Estimates for ideal, clean interfaces

compound, functional, remark, result
Pd₁₆S₇(110) grown on InGaSb₂(112) [zincblende (110)], ML-estimated r2SCAN+rVV10, this method failed a lab check: work of separation, work of separation per unit area 1.87 J/m²
Pt(001)/ZrO2-terminated cubic perovskite-type BaZrO₃(001), ML-estimated r2SCAN+rVV10, this method failed a lab check: a work of adhesion's change between two substrates, interface separation energy 1.59 J/m²
Cr₂AlC(0001) grown on CuAu(001), ML-estimated r2SCAN+rVV10, -, work of separation per unit area 3.94 J/m²
Ag(001) on NaTaO3(120) (orthorhombic perovskite structure), ML-estimated r2SCAN+rVV10, this method failed a lab check: a work of adhesion's change between two substrates, interface separation energy 0.54 J/m²
CaAg(010) grown on BaI₂(100), ML-estimated r2SCAN+rVV10, this method failed a lab check: work of separation, work of separation per unit area 0.45 J/m²
Ni(001)/B-type pentoxide-type Ta₂O₅(100), ML-estimated r2SCAN+rVV10, this method failed a lab check: a work of adhesion's change between two substrates, interface separation energy 1.44 J/m²
Ni₂In₃(0001) grown on AuSn(0001), ML-estimated r2SCAN+rVV10, -, work of separation per unit area 2.88 J/m²
CaAg(001) grown on BiInO₃(100), ML-estimated r2SCAN+rVV10, this method failed a lab check: work of separation, work of separation per unit area 2.09 J/m²
Rh₂P(110) grown on AlGaAs₂(112) [zincblende (110)], ML-estimated r2SCAN+rVV10, this method failed a lab check: work of separation, work of separation per unit area 2.16 J/m²
I41/amd MoB(001) on Im-3m Li(111), ML-estimated r2SCAN+rVV10, -, work of separation per unit area 2.27 J/m²
Ti₂O(10-10) grown on MoSe₂(0001), ML-estimated r2SCAN+rVV10, this method failed a lab check: work of separation, work of separation per unit area 1.95 J/m²
MnAl(001) grown on Co₂FeAl(110), ML-estimated r2SCAN+rVV10, -, work of separation per unit area 4.18 J/m²
Pt(110) grown on YAg(110), ML-estimated r2SCAN+rVV10, -, work of separation per unit area 4.58 J/m²
PtCoO₂(0001) grown on ZnSnSb₂(110), ML-estimated r2SCAN+rVV10, this method failed a lab check: work of separation, work of separation per unit area 3.65 J/m²
Bi₂Ir₂O₇(100) grown on ferroelectric orthorhombic HfO₂(100), ML-estimated r2SCAN+rVV10, this method failed a lab check: work of separation, work of separation per unit area 1.43 J/m²
Fm-3m Yb(100) on Pnnm FeSe2(101), ML-estimated r2SCAN+rVV10, this method failed a lab check: work of separation, work of separation per unit area 2.01 J/m²